Machine-learning estimates, not calculations

Compound & Method & Remark & Result \\
\hline
monoclinic gallium oxide (100)/tetragonal Ba$_3$In$_2$O$_6$(001) stack & ML-estimated r²SCAN+rVV10 & - & ideal work of separation (W$_{sep}$) 0.85 J m-2 \\
fcc copper(100)/tetragonal barium triselenide (100) stack & ML-estimated r²SCAN+rVV10 & this method failed a lab check: work of separation & ideal work of separation (W$_{sep}$) 1.88 J m-2 \\
MoSi2-type TaNi$_2$(110)/tetragonal tungsten monoboride (001) stack & ML-estimated r²SCAN+rVV10 & - & ideal work of separation (W$_{sep}$) 5.33 J m-2 \\
Im-3m Mo(110) on I4/mmm NbGa3(112) & ML-estimated r²SCAN+rVV10 & - & ideal work of separation (W$_{sep}$) 4.39 J m-2 \\
P63/mmc Ti(10-10) on P4mm BaTiO3(210) & ML-estimated r²SCAN+rVV10 & this method failed a lab check: work of separation & ideal work of separation (W$_{sep}$) 3 J m-2 \\
P42/mnm SnO2(100) on P63/mmc BaAgSb(10-12) & ML-estimated r²SCAN+rVV10 & - & ideal work of separation (W$_{sep}$) 1.14 J m-2 \\
rhombohedral cesium dichloroiodide (01$\bar{1}$2)/trigonal BaMg$_2$Bi$_2$(0001) stack & ML-estimated r²SCAN+rVV10 & - & ideal work of separation (W$_{sep}$) 0.31 J m-2 \\
Ga(010) on BaO(001) (rock salt structure) & ML-estimated r²SCAN+rVV10 & this method failed a lab check: a work of adhesion's change between two substrates & separation work 0.97 J m-2 \\
Fm-3m Co(111) on Im-3m Na(111) & ML-estimated r²SCAN+rVV10 & - & ideal work of separation (W$_{sep}$) 1.5 J m-2 \\
Cmcm FeAl6(100) on P4/nmm TaMoN(001) & ML-estimated r²SCAN+rVV10 & - & ideal work of separation (W$_{sep}$) 1.67 J m-2 \\
B2 TiTc(110)/monoclinic zinc pyrovanadate (021) stack & ML-estimated r²SCAN+rVV10 & this method failed a lab check: work of separation & ideal work of separation (W$_{sep}$) 2.68 J m-2 \\
C15 LuIr$_2$(100)/cubic Cu$_3$VS$_4$(100) stack & ML-estimated r²SCAN+rVV10 & this method failed a lab check: work of separation & ideal work of separation (W$_{sep}$) 2.25 J m-2 \\
Pna21 ZnGeN2(010) on I-4 Cu2ZnSnS4(100) & ML-estimated r²SCAN+rVV10 & - & ideal work of separation (W$_{sep}$) 0.92 J m-2 \\
Pm-3m Cu3Au(111) on Pm-3m TbZn(111) & ML-estimated r²SCAN+rVV10 & - & ideal work of separation (W$_{sep}$) 3.02 J m-2 \\
tetragonal iron palladium (001)/hexagonal molybdenum mononitride (10$\bar{1}$0) stack & ML-estimated r²SCAN+rVV10 & - & ideal work of separation (W$_{sep}$) 4.62 J m-2 \\
hexagonal molybdenum diselenide (0001)/tetragonal Si$_3$Ge(110) [diamond structure (100)] stack & ML-estimated r²SCAN+rVV10 & - & ideal work of separation (W$_{sep}$) 0.35 J m-2 \\
rhombohedral Ti$_5$Al$_2$C$_3$(0001)/monoclinic lanthanum disilicate (001) stack & ML-estimated r²SCAN+rVV10 & this method failed a lab check: work of separation & ideal work of separation (W$_{sep}$) 1.92 J m-2 \\
I4/mcm Hf2Si(101) on P6/mmm MgB2(0001) & ML-estimated r²SCAN+rVV10 & - & ideal work of separation (W$_{sep}$) 4.91 J m-2 \\
Pnnm CaBr2(010) on Pnma GeSe(100) & ML-estimated r²SCAN+rVV10 & - & ideal work of separation (W$_{sep}$) 0.18 J m-2 \\
bcc vanadium(100)/tetragonal strontium disulfide (100) stack & ML-estimated r²SCAN+rVV10 & this method failed a lab check: work of separation & ideal work of separation (W$_{sep}$) 3.84 J m-2 \\
chromium(110) on top of nickel monosilicide (210) (MnP structure) & ML-estimated r²SCAN+rVV10 & this method has passed no lab check, and failed one on pairs that react & separation work 3.67 J m-2 \\
orthorhombic bismuth trifluoride (100)/trigonal magnesium chloride (0001) stack & ML-estimated r²SCAN+rVV10 & - & ideal work of separation (W$_{sep}$) 0.24 J m-2 \\
I41md TaP(101) on Pm-3m Ni3Si(110) & ML-estimated r²SCAN+rVV10 & - & ideal work of separation (W$_{sep}$) 4.3 J m-2 \\
orthorhombic BaPd(010)/tetragonal Nb$_5$Te$_4$(110) stack & ML-estimated r²SCAN+rVV10 & - & ideal work of separation (W$_{sep}$) 0.81 J m-2 \\
hexagonal SrAg$_5$(0001)/hexagonal tungsten disulfide (0001) stack & ML-estimated r²SCAN+rVV10 & this method failed a lab check: work of separation & ideal work of separation (W$_{sep}$) 0.85 J m-2 \\
fcc platinum(111)/palmierite-type barium orthovanadate (01$\bar{1}$2) stack & ML-estimated r²SCAN+rVV10 & this method failed a lab check: work of separation & ideal work of separation (W$_{sep}$) 0.83 J m-2 \\
fcc aluminum(111)/cubic ytterbium(111) stack & ML-estimated r²SCAN+rVV10 & - & ideal work of separation (W$_{sep}$) 2 J m-2 \\
rhombohedral PdCoO$_2$(01$\bar{1}$2)/body-centered tetragonal indium(101) stack & ML-estimated r²SCAN+rVV10 & - & ideal work of separation (W$_{sep}$) 1.59 J m-2 \\
tantalum nitride (10$\bar{1}$0) [P$\bar{6}$m2]/tetragonal InGaP$_2$(100) [zincblende (110)] stack & ML-estimated r²SCAN+rVV10 & this method failed a lab check: work of separation & ideal work of separation (W$_{sep}$) 0.61 J m-2 \\
α-Pa(110)/cubic YMg(110) stack & ML-estimated r²SCAN+rVV10 & - & ideal work of separation (W$_{sep}$) 2.44 J m-2 \\
α-Mg$_3$Sb$_2$(10$\bar{1}$1)/trigonal CaMg$_2$Sb$_2$(0001) stack & ML-estimated r²SCAN+rVV10 & - & ideal work of separation (W$_{sep}$) 0.99 J m-2 \\
orthorhombic Fe$_3$Al$_2$Si$_4$(001)/cubic carbon(110) stack & ML-estimated r²SCAN+rVV10 & this method failed a lab check: work of separation & ideal work of separation (W$_{sep}$) 4.44 J m-2 \\